Rough figures, taken from calculations and perturbed at random

{"compound": "monoclinic HfO2", "system": "Sn replacing a Hf atom next to W substituting for Hf", "method": "approximate HSE06", "+2/+1 level relative to the VBM [eV]": 2.77}